Machine-learning estimates, not calculations

compound; functional; remark; W_sep [J/m2]
SmRh(111)/MoB(001); ML-estimated r²SCAN+rVV10; -; 3.4
Nb3Au(111)/Pt(111); ML-estimated r²SCAN+rVV10; -; 5.2
Nb(111)/TiSe2(0001); ML-estimated r²SCAN+rVV10; -; 2.3
P-6m2 TaN(11-20) on Fm-3m Rb2Te(111); ML-estimated r²SCAN+rVV10; this method failed a lab check: work of separation; 1.1